Surrogate-model predictions

We ran ML-predicted HSE06 on a nearest-neighbor pair of molybdenum at a lanthanum site and a lutetium atom occupying a lanthanum site in hexagonal La2O3 and found that its defect-pair binding energy for Lu_La(0) + Mo_La(+3) → Lu_La–Mo_La(+3) is 0.29 eV. When an extra H atom between lattice sites as a nearest neighbour of a single C interstitial in monoclinic Ga2O3 is calculated with ML-estimated HSE06, the binding energy evaluated at the conduction band's bottom is 0.81 eV. We ran surrogate HSE06 on the first-neighbour pair formed by W on the Hf sublattice and a single Na atom replacing Zr in Hf0.5Zr0.5O2 in hafnia's polar orthorhombic form, with Hf and Zr in alternate (001) planes and found that its stabilization energy of the pair in Na_Zr(-3) + W_Hf(-1) → Na_Zr–W_Hf(-4) is -0.25 eV. When Se replacing an O atom paired with interstitial O in alpha-Al2O3 (space group R-3c) is calculated with surrogate HSE06, the fixed-charge binding energy (q = +1) is 1.18 eV. We ran ML-estimated HSE06 on a Lu atom occupying a Mg site paired with interstitial F in MgO (space group Fm-3m) and found that its binding energy of the complex formed via Lu_Mg(+1) + F_i(-1) → Lu_Mg–F_i(0) is 0.81 eV. When the Sn_Ga-Be_i pair in wurtzite GaN is calculated with surrogate HSE06, the binding energy (attraction positive) for Sn_Ga(+1) + Be_i(+2) + 2 e⁻ → Sn_Ga–Be_i(+1) is 0.06 eV. We ran surrogate HSE06 on substitutional Si on the O site adjacent to interstitial Mn in bixbyite In2O3 and found that its neutral-state association energy is 1.7 eV. We ran surrogate HSE06 on a nearest-neighbor pair of interstitial N and a Mn atom at an interstitial site in InGaZnO4 (space group P2/m) (an ordered alloy) and found that its association energy for Mn_i(+2) + N_i(0) → Mn_i–N_i(+2) is 1.22 eV. We ran ML-predicted HSE06 on Na on the Zn site next to a F_i interstitial in zinc-blende ZnS and found that its defect-pair binding energy for Na_Zn(-1) + F_i(-1) → Na_Zn–F_i(-2) is 0 eV. We ran ML-predicted HSE06 on Sc on the Hf sublattice adjacent to the Cd_Hf substitutional defect in monoclinic HfO2 (space group P21/c) and found that its binding energy (positive if they attract) (between neutral defects) is 0.74 eV. We ran ML-HSE06 on Hf on C's site next to Sc on C's site in 4H-SiC and found that its binding energy of the complex formed via Hf_C(0) + Sc_C(0) → Hf_C–Sc_C(0) is 1.02 eV. We ran estimated HSE06 on Y at a site normally held by Be in the first coordination shell of Lu on the Be sublattice in wurtzite BeO and found that its binding energy at E_F = the valence band's top is -0.56 eV. We ran ML-estimated HSE06 on aluminum on the molybdenum site next to beryllium at a molybdenum site in bulk 2H-MoS2 and found that its binding energy (positive if they attract) (Al_Mo(-1) + Be_Mo(-2) → Al_Mo–Be_Mo(-3)) is -0.04 eV. We ran ML-estimated HSE06 on Te on Si's site next to interstitial Fe in diamond cubic Si (space group Fd-3m) and found that its binding energy (positive if they attract) (Te_Si(+1) + Fe_i(0) → Te_Si–Fe_i(+1)) is 0.31 eV. We ran ML-predicted HSE06 on a single Cu atom replacing Cd with the H interstitial as its nearest neighbour in zinc-blende CdTe and found that its binding energy of the 0 complex is 0.74 eV. When Sr substituting for Si in the first coordination shell of the Si monovacancy in α-quartz SiO2 (space group P3221) is calculated with ML-HSE06, the binding energy (positive if they attract) (Sr_Si(0) + v_Si(0) → Sr_Si–v_Si(0)) is 4.63 eV.